Surrogate-model predictions

Fm-3m HgF2(111) on R-3c PrAlO3(0001) | estimated r2SCAN+rVV10 | work of separation: 2 J/m²
TiAl-terminated Ti3AlC(111)/Fe(110) interface | estimated r2SCAN+rVV10 (remark: this method has passed no lab check, and failed one on pairs that react) | work of separation: 4.76 J/m²
Zn2SnO4(001) [spinel (100)]/BaZrO3(100) | estimated r2SCAN+rVV10 | work of separation: 1.91 J/m²
AlB2-type YSi2(11-20)/hexagonal NbN(10-11) | estimated r2SCAN+rVV10 | work of separation: 2.88 J/m²
Pnma PtSi(101) on R-3m LaCuO2(01-12) | estimated r2SCAN+rVV10 (remark: this method failed a lab check: work of separation) | work of separation: 1.21 J/m²
tetragonal BaTiO3(100)/MgAl2C2(0001) | estimated r2SCAN+rVV10 | work of separation: 2.21 J/m²
Zr(10-11)/NaErS2(0001) | estimated r2SCAN+rVV10 (remark: this method failed a lab check: work of separation) | work of separation: 1.23 J/m²
WP2(010)/RbTmS2(10-11) | estimated r2SCAN+rVV10 (remark: this method failed a lab check: work of separation) | work of separation: 0.64 J/m²
Fd-3m HfW2(100) on Pm-3m SrTiO3(110) | estimated r2SCAN+rVV10 (remark: this method failed a lab check: work of separation) | work of separation: 2.32 J/m²
Sm(0001)/Sr3SiO5(101) | estimated r2SCAN+rVV10 (remark: this method failed a lab check: work of separation) | work of separation: 1.67 J/m²
TaB(001)/InGaSb2(100) [zincblende (110)] | estimated r2SCAN+rVV10 (remark: this method failed a lab check: work of separation) | work of separation: 2.07 J/m²
TaN-terminated ε-TaN-type TaN(0001)/Tl(0001) interface | estimated r2SCAN+rVV10 (remark: this method has passed no lab check, and failed one on pairs that react) | work of separation: 1.16 J/m²
VB2(10-11)/WC(10-10) | estimated r2SCAN+rVV10 | work of separation: 3.8 J/m²
Fm-3m PrH2(111) on Pm-3m SrMg(110) | estimated r2SCAN+rVV10 | work of separation: 0.94 J/m²
Sr2NBr(10-14)/Sr2NI(10-14) | estimated r2SCAN+rVV10 | work of separation: 1.05 J/m²
FePt(100)/Tb2O2Te(101) | estimated r2SCAN+rVV10 (remark: this method failed a lab check: work of separation) | work of separation: 1.95 J/m²